Surrogate-model predictions

Within estimated r2SCAN+rVV10, the Be(0001)/C40-type TaSi2(11−21) interface (remark: this method has passed no lab check, and failed one on pairs that react) is found to have a separation work of 2.71 J/m^2.
Within estimated r2SCAN+rVV10, P63/mmc Ti3Al(10-10) on I4/mcm Ta2Ni(110) is found to have an ideal work of separation (W_sep) of 4.86 J/m^2.
Within estimated r2SCAN+rVV10, a film of Al(111) on NiAl(110) is found to have an ideal work of separation (W_sep) of 2.53 J/m^2.
a film of Co2MnSn(110) on Au(111) was studied in estimated r2SCAN+rVV10, where its ideal work of separation (W_sep) equals 2.57 J/m^2.
Within estimated r2SCAN+rVV10, a film of Mg3NF3(100) on NaInSe2(10-14) is found to have an ideal work of separation (W_sep) of 0.81 J/m^2.
Within estimated r2SCAN+rVV10, a film of Si2N2O(010) on ZnGeO3(0001) is found to have an ideal work of separation (W_sep) of 2.16 J/m^2.
Within estimated r2SCAN+rVV10, P63/mmc Ti3AlC2(0001) on Pm-3m HoMg(100) is found to have an ideal work of separation (W_sep) of 2.79 J/m^2.
a film of NbGa3(112) on PrHg(110) was studied in estimated r2SCAN+rVV10, where its ideal work of separation (W_sep) equals 2.17 J/m^2.
Within estimated r2SCAN+rVV10, a film of FeNi(100) on CaO(100) (remark: this method failed a lab check: work of separation) is found to have an ideal work of separation (W_sep) of 1.18 J/m^2.
Within estimated r2SCAN+rVV10, Pm-3m RuAl(100) on Cmcm YGe(001) is found to have an ideal work of separation (W_sep) of 4.2 J/m^2.
Within estimated r2SCAN+rVV10, a film of δ-NbN(100) on cubic HfO2(111) (remark: this method failed a lab check: work of separation) is found to have an ideal work of separation (W_sep) of 1.53 J/m^2.
Fm-3m Th(100) on P-31c Ti3O(0001) was studied in estimated r2SCAN+rVV10, where its ideal work of separation (W_sep) equals 3.04 J/m^2.
a film of perovskite CaSnO3(001) on Ba3V2O8(01-12) was studied in estimated r2SCAN+rVV10, where its ideal work of separation (W_sep) equals 1.25 J/m^2.
Within estimated r2SCAN+rVV10, P42/nmc HfO2(101) on Immm CsS(011) is found to have an ideal work of separation (W_sep) of 0.39 J/m^2.
Within estimated r2SCAN+rVV10, P4/nmm Ta2Se(001) on P-3m1 MgBr2(0001) (remark: this method failed a lab check: work of separation) is found to have an ideal work of separation (W_sep) of 0.28 J/m^2.
a film of tetragonal GeO2(110) on InAs(110) was studied in estimated r2SCAN+rVV10, where its ideal work of separation (W_sep) equals 0.92 J/m^2.
a film of Au(100) on LuIr2(100) was studied in estimated r2SCAN+rVV10, where its ideal work of separation (W_sep) equals 3.47 J/m^2.
Within estimated r2SCAN+rVV10, a film of LaYO3(001) on cubic CdS(110) is found to have an ideal work of separation (W_sep) of 1.02 J/m^2.
a film of TiSi2(010) (Cmcm) on LiF(100) was studied in estimated r2SCAN+rVV10 (remark: this method failed a lab check: work of separation), where its ideal work of separation (W_sep) equals 0.65 J/m^2.
a film of MoB2(01-12) on OsAs2(010) was studied in estimated r2SCAN+rVV10 (remark: this method failed a lab check: work of separation), where its ideal work of separation (W_sep) equals 2.31 J/m^2.
P63/mmc Ti3Al(10-10) on R-3m PtCoO2(0001) was studied in estimated r2SCAN+rVV10, where its ideal work of separation (W_sep) equals 6.99 J/m^2.
Within estimated r2SCAN+rVV10, a film of LaZn5(0001) on HfB2(0001) is found to have an ideal work of separation (W_sep) of 4.46 J/m^2.
the Ti(0001)/Sc-terminated aluminium diboride-type ScB2(11−21) interface was studied in estimated r2SCAN+rVV10 (remark: this method has passed no lab check, and failed one on pairs that react), where its separation work equals 2.94 J/m^2.
Within estimated r2SCAN+rVV10, a film of Cu3Sn(001) on PbBrF(001) (remark: this method failed a lab check: work of separation) is found to have an ideal work of separation (W_sep) of 0.26 J/m^2.
Within estimated r2SCAN+rVV10, a film of Ba2ZrS4(001) on tetragonal ZrO2(100) is found to have an ideal work of separation (W_sep) of 0.68 J/m^2.
Within estimated r2SCAN+rVV10, a film of V(110) on BeO(10-10) (remark: this method failed a lab check: work of separation) is found to have an ideal work of separation (W_sep) of 1.6 J/m^2.
Within estimated r2SCAN+rVV10, a film of IrSi(101) on RbNdSe2(10-14) (remark: this method failed a lab check: work of separation) is found to have an ideal work of separation (W_sep) of 0.97 J/m^2.
a film of SrO(100) on tetragonal ZrO2(100) was studied in estimated r2SCAN+rVV10, where its ideal work of separation (W_sep) equals 1.87 J/m^2.
Within estimated r2SCAN+rVV10, a film of TbAs(100) on HfIr3(100) is found to have an ideal work of separation (W_sep) of 3.78 J/m^2.
Within estimated r2SCAN+rVV10, a film of BaNbO3(100) on HoRh(111) is found to have an ideal work of separation (W_sep) of 2.54 J/m^2.
I4/mcm Pt3Ge(101) on P42/mnm ZnF2(101) was studied in estimated r2SCAN+rVV10 (remark: this method failed a lab check: work of separation), where its ideal work of separation (W_sep) equals 0.75 J/m^2.
a film of Ac(100) on Sr3Ti2O7(001) was studied in estimated r2SCAN+rVV10 (remark: this method failed a lab check: work of separation), where its ideal work of separation (W_sep) equals 1.47 J/m^2.